Alᵢ in AlSb [P6₃mc] (under the most favorable growth conditions for the defect) was studied in ML-r²SCAN+rVV10 with HSE06 band edges (remark: further charges may be stable), where its formation energy with Fermi level in mid gap equals 2.13 eV.
Within ML-r²SCAN with HSE06 band edges, F_Cl in C₁₂H₁₁ClO₄S [P-1] (under the most favorable growth conditions for the defect) (remark: further charges may be stable) is found to have a formation energy with Fermi level in mid gap of 0.55 eV.
Within ML-r²SCAN with HSE06 band edges, Pd on Zn's site in ZnBe3Te4 [P-43m] (in the growth that favours it most) (remark: further charges may be stable) is found to have a formation energy with Fermi level in mid gap of 1.12 eV.
Within an ML model of the study of a defect (r²SCAN, against HSE06's band edges, with one trapped carrier's self-interaction removed), Na_K in PrKO₂ [R-3m] (remark: further charges may be stable) is found to have a defect's formation energy in mid-gap, under the growth that favours it of 0.28 eV.
Al on Sn's site in LiAlSn2O6 [C2/c] (in the growth that favours it most) was studied in ML-r²SCAN with HSE06 band edges (remark: further charges may be stable), where its formation energy with Fermi level in mid gap equals 0.99 eV.
Bᵢ in ErB₃O₆ [C2/c] (under the most favorable growth conditions for the defect) was studied in ML-r²SCAN with HSE06 band edges (remark: further charges may be stable), where its formation energy with Fermi level in mid gap equals 4.12 eV.
Within an ML model of the study of a defect (r²SCAN, against HSE06's band edges), Hᵢ in BeCuAgSiTe₄ [I-4] (remark: further charges may be stable) is found to have a defect's formation energy in mid-gap, under the growth that favours it of 1.55 eV.
I on Te's site in Hg2BeTe3 [Cmc21] (in the growth that favours it most) was studied in ML-r²SCAN+rVV10 with HSE06 band edges (remark: further charges may be stable), where its formation energy with Fermi level in mid gap equals 0.73 eV.
Within ML-r²SCAN+rVV10 with HSE06 band edges, N_Te in ZnTe [F-43m] (under the most favorable growth conditions for the defect) (remark: further charges may be stable) is found to have a formation energy with Fermi level in mid gap of 1.61 eV.
I_Te in TeO₂ [P4₁2₁2] was studied in an ML model of the study of a defect (r²SCAN, against HSE06's band edges, with one trapped carrier's self-interaction removed) (remark: further charges may be stable), where its defect's formation energy in mid-gap, under the growth that favours it equals 1.26 eV.
Within ML-r²SCAN+rVV10 with HSE06 band edges, F_Se in GeSeS [P2₁/c] (under the most favorable growth conditions for the defect) (remark: further charges may be stable) is found to have a formation energy with Fermi level in mid gap of 1.26 eV.
Within ML-r²SCAN with HSE06 band edges, Tb_Sr in TaRhSr₄O₈ [Cmmm] (under the most favorable growth conditions for the defect) (remark: further charges may be stable) is found to have a formation energy with Fermi level in mid gap of 1.14 eV.
Within an ML model of the study of a defect (r²SCAN+rVV10, against HSE06's band edges), Si on Gd's site in FrGdS4 [P4/nbm] (remark: further charges may be stable) is found to have a defect's formation energy in mid-gap, under the growth that favours it of 2.18 eV.
Within ML-r²SCAN with HSE06 band edges, vanadium on the Ag site in Ag₃RbSe₂ [C2/m] (under the most favorable growth conditions for the defect) (remark: further charges may be stable) is found to have a formation energy with Fermi level in mid gap of 1.38 eV.
Within an ML model of the study of a defect (r²SCAN+rVV10, against HSE06's band edges), Co_In in InHg₂AgS₄ [Cm] (remark: further charges may be stable) is found to have a defect's formation energy in mid-gap, under the growth that favours it of 0.73 eV.
Within an ML model of the study of a defect (r²SCAN, against HSE06's band edges), Liᵢ in orthorhombic perovskite ZrSrO₃ [Pnma] (remark: further charges may be stable) is found to have a defect's formation energy in mid-gap, under the growth that favours it of -0.49 eV.